At the ML-r²SCAN+rVV10 level, bilayer AuAgI4 (remark: this method failed a lab check) shows a W_sep of 0.264 J m-2.